A fitted model's guesses for known or invented materials

At the ML model of the study of adsorption in HSE06+D4 (starting from r2SCAN's structures) level, SmTh3N4 (211) (space group Pm-3m) shows a ΔE_ads of Cl (HSE06-D4) of -3.18 eV.
According to ML-HSE06 with spin–orbit coupling, GaAs1−xSbx (x = 0.5625)/AlSb, strained to InP (110) (remark: this method failed a lab check) has a valence-band offset (GaAs0.4375Sb0.5625 minus AlSb) of -0.01 eV.